* ordered Ba1.25Sr3.75Zr0.5Ti1.5N6 (P1): ML-r²SCAN m_h* 5 m_0
* CoFe2S3 (Pmmn): ML-r²SCAN+rVV10 m_h* 2.8 m_0
* Hf2GeO6 (C2/c): ML-r²SCAN m_h* 2.6 m_0
* La6In4H10I15Cl5 (P3m1): ML-r²SCAN+rVV10 m_h* 2.6 m_0
* TlLa3O6 (Cmc21): ML-r²SCAN m_h* 4 m_0
* Tl5BiSeO6 (C2/m): ML-r²SCAN+rVV10 m_h* 1.4 m_0
* CsCaUBr6 (P-31c): ML-r²SCAN+U+rVV10 m_h* 46 m_0
* V8Cr12Si2O33 (P-421m): ML-r²SCAN+U m_h* 14 m_0
* Ca3Mn3O8 (C2/m): ML-r²SCAN+U m_h* 1.7 m_0
* ZnMoO4 (C2/c): ML-r²SCAN+rVV10 m_h* 2.2 m_0
* CsNiSbSe4 (I4/mcm): ML-r²SCAN+rVV10 m_h* 3.0 m_0
* La4Ni2Mo6Se24O3 (C2): ML-r²SCAN m_h* 2.8 m_0
* ZnPdScO4 (C2/c): ML-r²SCAN m_h* 3.0 m_0
* Cs3Ca2BaF9 (P-3m1): ML-r²SCAN m_h* 9 m_0
* CdAl2Se4 (Fm-3m): ML-r²SCAN+rVV10, averaged at 300 K average hole effective mass 0.9 m_0
* In5O4(SeO3)2Cl3 (C2/m): ML-r²SCAN m_h* 5 m_0
* RbPaP2O8 (R3m): ML-r²SCAN m_h* 4 m_0
* Cs3PtO4 (I4/mmm): ML-r²SCAN m_h* 9 m_0
* La3Hf2B3Mo4O25 (Cc): ML-r²SCAN m_h* 15 m_0
* LuSbO4 (I-4): ML-r²SCAN m_h* 8 m_0
* C14H12O2 (P-1): ML-r²SCAN+rVV10 m_h* 6 m_0
* TiHSCl (R3m): ML-r²SCAN+rVV10 m_h* 1.0 m_0
* YClF2 (Cmcm): ML-r²SCAN m_h* 1.7 m_0
* CaTiTeO6 (P21): ML-r²SCAN m_h* 7 m_0
* Sr3(PS4)(PO4) (P-1): ML-r²SCAN m_h* 2.0 m_0
* ScCrO4 (Pnma): ML-r²SCAN+U m_h* 5 m_0
* BaLuCuSe3 (Pnma): ML-r²SCAN m_h* 0.8 m_0
* Ca3GeSe4 (Pca21): ML-r²SCAN+rVV10 m_h* 0.5 m_0
* NbS2ICl (P-1): ML-r²SCAN+rVV10 m_h* 2.6 m_0
* Sb5H6O6La (P21/c): ML-r²SCAN+rVV10 m_h* 1.8 m_0
* C12H6O2S3 (P-1): ML-r²SCAN+rVV10 m_h* 4 m_0
* C5H6N4O3 (P21/c): ML-r²SCAN+rVV10 m_h* 7 m_0